## monoclinic FeCdF5 (Pm, monoclinic)
ML-r²SCAN+U results
specific heat capacity at constant volume cV (T = 298 K): 0.57 kJ/(kg K)